monoclinic Gd4N2Se3 [C2/m] by ML-r2SCAN => hole mass 0.83 m_e
largely disordered Tl3Mg deposited on a-Al2O3, interfacial oxygen 7 nm⁻² by ML-r2SCAN (remark: a learned potential made the glass) => unrelaxed work of separation 2.73 J/m²
Au (100) covered by RbAu (100) by ML-r2SCAN+rVV10 (remark: this method failed a lab check) => work of separation 1.61 J/m²
orthorhombic ordered Cs0.25Rb0.75FeO2 [Pna21] by ML-r2SCAN+U (remark: without LO-TO splitting) => highest zone-center phonon 777 cm-1
amorphous Te49Se38Sb13 by ML-r2SCAN+D3 (remark: a learned potential made the glass) => formation energy 0.03 eV/atom
monoclinic HfO2 [P21/c], molybdenum dopant on a hafnium site (Mo_Hf) by ML-PBE0 (remark: further charges may be stable) => transition level above valence band (+1/0) 2.74 eV
InSb–In0.5Al0.5As0.9375P0.0625 heterointerface on InP(001) by ML-HSE06+SOC (remark: this method failed a lab check) => electron barrier from the first layer into the second 0.15 eV
CaTa2O6 [P42/mnm], (100) surface by ML-r2SCAN => surface energy 1.09 J/m2
triclinic C12H12AgK5N2O22S4 [P-1] by ML-r2SCAN+rVV10 => hole mass 17.5 m_e
hexagonal Cs2Pd3(P2O7)2 [P63] by ML-r2SCAN => bulk modulus 45.9 GPa
cubic SbC [F-43m] by ML-r2SCAN => shear modulus 53 GPa
amorphous C49Nb51 at 2.469 g/cm³ by ML-r2SCAN+rVV10 (remark: a learned potential made the glass) => Young's modulus 239 GPa
double perovskite Tb2NiMnO6 by ML-r2SCAN+U and HSE06 => static dielectric constant 16.6
tetragonal VSiSe [P4/nmm] by ML-PBEsol+SOC => resistivity at 300 K 37.4 μΩ cm
hexagonal InGaO3 [P63/mmc], oxygen self-interstitial (O_i) by ML-r2SCAN with HSE06 band edges (remark: further charges may be stable) => transition level above valence band (0/-1) 2.65 eV
YB4 (100)/HfS3 (001) contact by ML-r2SCAN+rVV10 with HSE06 band edges (remark: this method failed a lab check) => electron barrier 0.20 eV
InxAl1−xN (x = 0.1875)–In0.0625Al0.8125Ga0.125N heterointerface on Al0.6875Ga0.3125N(0001) by ML-HSE06+SOC (remark: this method failed a lab check) => hole barrier from the first layer into the second 0.24 eV
rhombohedral CaHgPo2 [R-3m], (0001)-oriented surface by an ML model of the study of adsorption in HSE06+D4 (starting from r2SCAN's structures) => adsorption energy of F by HSE06+D4 0.54 eV
orthorhombic Y9Tl3Cr8Si6B3 [Pnma] by ML-r2SCAN => plasma frequency 1.20 eV
P6/mmm ThNi2(10-11) on Imma Zn2SnO4(010) [spinel (110)] by ML-r2SCAN+rVV10 with HSE06 band edges (remark: this method failed a lab check) => electron barrier -0.14 eV
orthorhombic Ca2MgP2 [Cmc21] by ML-r2SCAN => electron effective mass 0.44 m_e
SrGeSe [P3m1] by ML-r2SCAN+rVV10 => shear modulus 23.2 GPa
MgCdGe2As4 [I-4], Ga on Ge's site, in the growth that favours it most by ML-r2SCAN+rVV10 with HSE06 band edges (remark: further charges may be stable) => formation energy with Fermi level in mid gap 0.35 eV
orthorhombic CoTeSnO4 [Pccn] by ML-r2SCAN+U and PBEsol+U => electronic permittivity 5.52